Values estimated by a neural network for possibly hypothetical materials

We ran ML-r2SCAN on Cu3Sb in Pmmn and found that its energy of formation is 0.13 eV per atom. We ran ML-r2SCAN on Zn₅RhHf₆ in #71 and found that its energy of formation is -0.34 eV per atom. We ran ML-r2SCAN+rVV10 on C₂H₅Cd₂N₅O₈S₂ in #2 and found that its energy of formation is -0.79 eV per atom. When W2TaGa in Fm-3m is calculated with ML-r2SCAN, the energy of formation is 0.14 eV per atom. We ran ML-r2SCAN on La2Co4Cu3Si3Ag3 in P-1 and found that its energy of formation is -0.26 eV per atom. When V6FeIr9Rh12 in C2/m is calculated with ML-r2SCAN, the energy of formation is -0.39 eV per atom. We ran ML-r2SCAN+rVV10 on Au₄Pd₂Bi₂Hf₅Ca in #79 and found that its energy of formation is -0.59 eV per atom. When BiLa₅Te₄ in #156 is calculated with ML-r2SCAN, the energy of formation is -1.71 eV per atom. We ran ML-r2SCAN on Ir6Sn5Bi in P-62m and found that its energy of formation is -0.17 eV per atom. We ran ML-r2SCAN on Hf4Zn12Ga4Ag5Rh15 in P-6m2 and found that its energy of formation is -0.49 eV per atom. We ran ML-r2SCAN+rVV10 on Si₄GeP₃W in #35 and found that its energy of formation is -0.08 eV per atom. When RuYSr₂Pm in #123 is calculated with ML-r2SCAN, the energy of formation is -0.01 eV per atom. When MgNa₂Br₄ in #65 is calculated with ML-r2SCAN, the energy of formation is -1.76 eV per atom. We ran ML-r2SCAN+rVV10 on Al₃ScPrClO₇ in #123 and found that its energy of formation is -3.40 eV per atom. We ran ML-PBE0 on TlAg7Bi8F32 in I422 and found that its energy of formation is -2.05 eV per atom. When BeMgO₂ in #166 is calculated with ML-r2SCAN, the energy of formation is -2.81 eV per atom. We ran ML-r2SCAN on CsSb₂F₇ in #15 and found that its energy of formation is -2.63 eV per atom. When AgCuBaAs₂ in #119 is calculated with ML-r2SCAN, the energy of formation is -0.55 eV per atom. When AlZn₂Ti in #123 is calculated with ML-r2SCAN, the energy of formation is -0.35 eV per atom. We ran ML-r2SCAN on TiSiSnRh in #31 and found that its energy of formation is -0.56 eV per atom. We ran ML-r2SCAN on Y2Zr2Sc4As11P in P4/mmm and found that its energy of formation is -1.16 eV per atom. When Mo₅ZnY₁₈O₃₆ in #147 is calculated with ML-r2SCAN+U, the energy of formation is -3.42 eV per atom. When PdAu2Zn in I4/mmm is calculated with ML-r2SCAN, the energy of formation is -0.29 eV per atom. We ran ML-r2SCAN+rVV10 on NiTa₂Se₄ in #164 and found that its energy of formation is -0.75 eV per atom. When Rh₃Pd₂SnO₆ in #194 is calculated with ML-r2SCAN, the energy of formation is -0.86 eV per atom. We ran ML-r2SCAN on InRu₂Sc in #225 and found that its energy of formation is -0.30 eV per atom. When GaInSb₄ in #36 is calculated with ML-r2SCAN+rVV10, the energy of formation is -0.05 eV per atom. We ran ML-HSE06 on ZnTiO3 in Pn-3m and found that its energy of formation is -2.40 eV per atom. When Al₁₄V₅₄Sn₇Ge₃Pt in #69 is calculated with ML-r2SCAN, the energy of formation is -0.23 eV per atom. We ran ML-r2SCAN on BaCe2CuS5 in I4/mcm and found that its energy of formation is -1.99 eV per atom. We ran ML-r2SCAN on Tb4Rh7Sb6 in Im-3m and found that its energy of formation is -0.98 eV per atom. When MgBe₁₆Ge₁₅As₃₂ in #81 is calculated with ML-r2SCANh, the energy of formation is -0.25 eV per atom.